compound; theory; remark; refractive index at 633 nm
amorphous SnO2-In2O3-SiO2-Al2O3 (22.4 mol% SiO2, 16.8 mol% In2O3 and 7.5 mol% Al2O3, balance SnO2); ML-r²SCAN with HSE06's shift; "a learned potential made the glass; this method failed a lab check"; 1.925
amorphous HfO2-SrO-Lu2O3 (35.4 mol% SrO and 14.3 mol% Lu2O3, balance HfO2); ML-r²SCAN with HSE06's shift; "a learned potential made the glass; this method failed a lab check"; 1.945
amorphous HfO2-TiO2-ZnO (20 mol% TiO2 and 18 mol% ZnO, balance HfO2); ML-r²SCAN with HSE06's shift; "a learned potential made the glass; this method failed a lab check"; 2.142
amorphous In2O3-GeO2-Al2O3-SnO2 (29 mol% GeO2, 26.1 mol% SnO2 and 13.8 mol% Al2O3, balance In2O3); ML-r²SCAN with HSE06's shift; "a learned potential made the glass; this method failed a lab check"; 1.955
amorphous ZnO-doped HfO2 (24 mol% ZnO); ML-r²SCAN with HSE06's shift; "a learned potential made the glass; this method failed a lab check"; 2.071
amorphous Si0.51Y0.38Al0.11O0.93N0.55; ML-r²SCAN with HSE06's shift; "a learned potential made the glass; this method failed a lab check"; 1.918
amorphous P2O5/B2O3-doped SiO2 (3.7 mol% P2O5 and 1.6 mol% B2O3); ML-r²SCAN with HSE06's shift; "a learned potential made the glass; this method failed a lab check"; 1.467
amorphous Zr0.51Y0.49O1.63N0.09; ML-r²SCAN with HSE06's shift; "a learned potential made the glass; this method failed a lab check"; 2.125